Estimated by a model fitted to DFT

[ML-predicted HSE06] silicon, interstitial Cr next to interstitial H: neutral-state association energy = 2.1 eV
[ML-HSE06] Si2N2O (Cmc21), complex of C at a Si site and P in place of one O atom: fixed-charge binding energy for C_Si(+1) + P_O(+1) → C_Si–P_O(+2) = 2.44 eV
[estimated HSE06] wurtzite ZnO, diffusing C interstitials with charge 0: kinetic barrier to long-range diffusion = 1.8 eV
[surrogate HSE06] molybdenite (MoS2) (P63/mmc), complex of boron substituting for molybdenum and beryllium on the molybdenum site: pair binding energy at total charge -2 = 0.44 eV
[ML-HSE06] c-In2O3, Ca on In's site next to Cu on In's site: binding energy (positive if they attract) (Fermi level at the host's own trapped hole's level) = 0.64 eV
[estimated HSE06] bixbyite Y2O3, extra, interstitial fluorine atom beside a carbon atom occupying an yttrium site (remark: shallow levels aren't counted): transition level below conduction band (0/-2) = 1.3 eV
[ML-HSE06] ZnTe, Re_int(0), zinc-blende: diffusion barrier = 1.08 eV
[ML-r2SCAN] Ge (Fd-3m), vacancy-mediated Te diffusion, diamond-cubic, on Ge's site, paired with a vacancy of Ge, charge -1: migration barrier = 1.18 eV
[ML-HSE06] β-Si3N4, C at an interstitial site with one B atom in place of a host Si atom as its nearest neighbour: complex binding energy for total charge +1 = 3.67 eV
[ML-r2SCAN] La2O3 (P-3m1), As migration by the vacancy mechanism, hexagonal, on O's site, paired with a vacancy of O, charge +1: long-range migration barrier = 1.25 eV
[ML-estimated HSE06] monoclinic ZrO2, single Nb atom replacing Zr next to Mg substituting for Zr: complex binding energy for total charge +1 = 0.18 eV
[ML-HSE06] Sc2O3 (Ia-3), Sr hopping via vacancies, bixbyite, on Sc's site, paired with a vacancy of Sc, charge -4: migration barrier = 2.63 eV
[surrogate HSE06] bulk 2H-WS2, P_S substitutional defect and Ge occupying one W site on neighbouring sites: reaction energy gain for Ge_W(-1) + P_S(-1) → Ge_W–P_S(-2) = -0.33 eV
[ML-estimated HSE06] zinc-blende GaAs, Y_int with charge +3: long-range migration barrier = 1.75 eV
[ML-r2SCAN] HfSiO4 (I41/amd), interstitial B atom in charge state +1, zircon-type: migration barrier = 1.25 eV
[ML-predicted r2SCAN] ZrSiO4, As_int with charge -1, zircon-type: long-range migration barrier = 0.63 eV
[ML-HSE06] β-Ga2O3 (C2/m), La_Ga-P_O pair (remark: shallow levels aren't counted): transition level for +1/0 relative to the VBM = 2.77 eV
[ML-HSE06] zinc-blende Si0.5Ge0.5, pair made of B substituting for Si and a vanadium interstitial, compositionally ordered alloy: binding energy for B_Si^{-} + vanadium_i^{+} -> (B_Si–vanadium_i)^{0} (positive = bound) = 0.58 eV
[ML-predicted HSE06] 4H-SiC, Li on Si's site next to a vacancy of C: binding energy (attraction positive) for Li_Si(-2) + v_C(+1) → Li_Si–v_C(-1) = 4.16 eV
[ML-HSE06] LiTaO3, W interstitial with charge +2, rhombohedral: activation energy for migration = 2.36 eV
[surrogate HSE06] crystalline InGaZnO4, with Ga and Zn ordered in rows, Sc-on-Ga substitution as a nearest neighbour of a vacancy left by a missing O atom (remark: shallow levels aren't counted): +2/0 thermodynamic level (from VBM) = 2.56 eV
[ML-HSE06] HfZrO4 (Pc), Ti-on-Hf substitution as a nearest neighbour of substitutional Ta on the Hf site, an ordered alloy: binding energy in the neutral charge state = 1.22 eV
[ML-HSE06] α-SnO (P4/nmm), molybdenum in place of one tin atom next to a manganese interstitial: binding energy (positive if they attract) (Mo_Sn(+1) + Mn_i(+1) → Mo_Sn–Mn_i(+2)) = 0.36 eV
[estimated HSE06] periclase (MgO), Zr on Mg's site next to interstitial H: binding energy (positive if they attract) (between neutral defects) = 2.84 eV